# Estimates from a network trained on simulations for possibly hypothetical materials (not simulated directly)

Crystal & Functional & Remark & Estimated Tauc bandgap E$_{g}$ [eV] \\
\hline
amorphous silicon zirconium aluminum oxide (Si$_{0.58}$Zr$_{0.27}$Al$_{0.15}$O$_{1.925}$) & ML-r2SCAN with HSE06's shift & a learned potential made the glass; this method failed a lab check & 5.79 \\
amorphous HfScON (34.6 at.% Hf, 3.8 at.% Sc, 34.4 at.% O and 27.1 at.% N) & ML-r2SCAN with HSE06's shift & a learned potential made the glass; this method failed a lab check & 3.32 \\
amorphous Nb81Al15Zr4 oxide & ML-r2SCAN with HSE06's shift & a learned potential made the glass; this method failed a lab check & 4.22 \\
amorphous B72Mg28 oxide & ML-r2SCAN with HSE06's shift & a learned potential made the glass; this method failed a lab check & 7.04 \\
amorphous Zr61La35Nb4 oxide & ML-r2SCAN with HSE06's shift & a learned potential made the glass; this method failed a lab check & 4.94 \\
amorphous Ta-Te-Ba-Si (35 at.% Te, 16 at.% Ba and 13 at.% Si, balance Ta) & ML-r2SCAN with HSE06's shift & a learned potential made the glass; this method failed a lab check & 1.92 \\
amorphous Hf38Y36Al26 oxide & ML-r2SCAN with HSE06's shift & a learned potential made the glass; this method failed a lab check & 5.64 \\
amorphous BAlCaON (24.5 at.% B, 15.9 at.% Al, 2.6 at.% Ca, 44.4 at.% O and 12.5 at.% N) & ML-r2SCAN with HSE06's shift & a learned potential made the glass; this method failed a lab check & 5.52 \\
amorphous calcium aluminum silicon oxide (Ca$_{0.61}$Al$_{0.34}$Si$_{0.05}$O$_{1.22}$) & ML-r2SCAN with HSE06's shift & a learned potential made the glass; this method failed a lab check & 5.14 \\
amorphous AlSiYBON (19.3 at.% Al, 7.9 at.% Si, 7.1 at.% Y, 5.1 at.% B, 55.8 at.% O and 4.8 at.% N) & ML-r2SCAN with HSE06's shift & a learned potential made the glass; this method failed a lab check & 5.69 \\
amorphous GeCaYON (28.1 at.% Ge, 6.3 at.% Ca, 5.2 at.% Y, 40.5 at.% O and 19.9 at.% N) & ML-r2SCAN with HSE06's shift & a learned potential made the glass; this method failed a lab check & 3.72 \\
amorphous Ta-Ge-O (cation ratio Ta:Ge = 91:9) & ML-r2SCAN with HSE06's shift & a learned potential made the glass; this method failed a lab check & 4.71 \\
amorphous HfMgAlON (20.9 at.% Hf, 10.9 at.% Mg, 10 at.% Al, 39 at.% O and 19.2 at.% N) & ML-r2SCAN with HSE06's shift & a learned potential made the glass; this method failed a lab check & 3.88 \\
amorphous C51Al49 oxide & ML-r2SCAN with HSE06's shift & a learned potential made the glass; this method failed a lab check & 6.28 \\
amorphous zirconium hafnium tantalum oxide (Zr$_{0.42}$Hf$_{0.41}$Ta$_{0.17}$O$_{2.085}$) & ML-r2SCAN with HSE06's shift & a learned potential made the glass; this method failed a lab check & 4.96 \\
amorphous S-As-Se-Sb (23 at.% As, 11 at.% Se and 10 at.% Sb, balance S) & ML-r2SCAN with HSE06's shift & a learned potential made the glass; this method failed a lab check & 1.86 \\